1. SrZr8O2 (P-3m1), (10-10) surface: ML-r2SCAN surface energy 1.5 J/m²
2. Ni3MnCrGaO8 (R3m), (02-21)-oriented surface: ML-r2SCAN+U surface energy 1.7 J/m²